Values estimated by a neural network for possibly hypothetical materials (not first-principles results).

We ran ML-r²SCAN on HfFe3C4 (Pm-3m) and found that its room-temperature resistivity is 42.2 uOhm cm.

We ran ML-r²SCAN on NbHf3C2 (#12) and found that its room-temperature resistivity is 53 uOhm cm.

When InCa2Sb (#63) is calculated with ML-r²SCAN, the room-temperature resistivity is 90 uOhm cm.

When InZnGeSb3 (#8) is calculated with ML-GGA-PBEsol, the room-temperature resistivity is 47 uOhm cm.

When Tb3B8C4 (#38) is calculated with ML-r²SCAN, the room-temperature resistivity is 27.2 uOhm cm.

We ran ML-r²SCAN on ZrAuGe (P63mc) and found that its room-temperature resistivity is 105 uOhm cm.

We ran ML-r²SCAN on V4TaB6 (#65) and found that its room-temperature resistivity is 14.0 uOhm cm.

When Ru3La2 (#64) is calculated with ML-r²SCAN, the room-temperature resistivity is 136 uOhm cm.

When Sr12Ca6MgGe6Ru6 (#31) is calculated with ML-r²SCAN, the room-temperature resistivity is 128 uOhm cm.

We ran ML-r²SCAN on TlMn5Se (#129) and found that its room-temperature resistivity is 72 uOhm cm.

We ran ML-r²SCAN on OsNiGa3Ta4La (#166) and found that its room-temperature resistivity is 65 uOhm cm.

When CdCo2Fe (#132) is calculated with ML-GGA-PBEsol, the room-temperature resistivity is 7.2 uOhm cm.

We ran ML-GGA-PBEsol on Mo6Bi2TaS10 (#15) and found that its room-temperature resistivity is 164 uOhm cm.

We ran ML-r²SCAN on Ag2Cu4Li6Sb3 (#15) and found that its room-temperature resistivity is 19.9 uOhm cm.

When Pr7P4 (#12) is calculated with ML-GGA-PBEsol, the room-temperature resistivity is 128 uOhm cm.

When BaLa4Mg2In6 (C2/m) is calculated with ML-r²SCAN, the room-temperature resistivity is 107 uOhm cm.

We ran ML-PBEsol + SOC on Sn2Pd (#205) and found that its room-temperature resistivity is 21.9 uOhm cm.

We ran ML-PBEsol + SOC on PdY6Se3S2 (#147) and found that its room-temperature resistivity is 75 uOhm cm.

We ran ML-r²SCAN on Ir2NiMo (#59) and found that its room-temperature resistivity is 30.2 uOhm cm.

When AlNiB2 (C2/m) is calculated with ML-r²SCAN, the room-temperature resistivity is 15.1 uOhm cm.

We ran ML-r²SCAN on Pt3Ru3Pd2Ag4 (#225) and found that its room-temperature resistivity is 21.6 uOhm cm.

We ran ML-r²SCAN on AuRh2Co3In3 (#127) and found that its room-temperature resistivity is 21.8 uOhm cm.

When SrAuIn3 (I4mm) is calculated with ML-r²SCAN, the room-temperature resistivity is 14.3 uOhm cm.

We ran ML-GGA-PBEsol on Ni5Co2Ga (#12) and found that its room-temperature resistivity is 5.2 uOhm cm.